Surrogate-model predictions

We ran ML-predicted r²SCAN on Pt migration by the interstitial mechanism in CdTe (F-43m) (zinc-blende, charge +2) and found that its migration barrier is 0.69 eV. When La migration by the interstitial mechanism in GaP (F-43m) (zinc-blende, charge +3) is calculated with ML-r²SCAN, the migration barrier is 1.43 eV.